Surrogate-model predictions

Compound	Theory	Remark	Interfacial work of separation [J/m^2]
Im-3m Nb(110) on Pmn21 Te2SO7(110)	estimated r2SCAN+rVV10	this method failed a lab check: work of separation	2.8
SiC(110) [F-43m]/orthorhombic InOF(101)	estimated r2SCAN+rVV10	-	2.9
Rh(001) bonded to Ta-terminated tungsten carbide-structured TaN(10−11)	estimated r2SCAN+rVV10	this method has passed no lab check, and failed one on pairs that react	5.4
tetragonal IrO2(110)/cubic PtSn2(110)	estimated r2SCAN+rVV10	-	1.9
tetragonal SrS2(112)/orthorhombic BaMgF4(010)	estimated r2SCAN+rVV10	-	0.9
hexagonal WN(10-10)/hexagonal Y5Si3(10-10)	estimated r2SCAN+rVV10	-	2.8
P-3m1 Ta2C(10-10) on Pbca HfO2(010)	estimated r2SCAN+rVV10	this method failed a lab check: work of separation	2.9
tetragonal SnO(001)/rhombohedral RbLuS2(10-11)	estimated r2SCAN+rVV10	-	0.2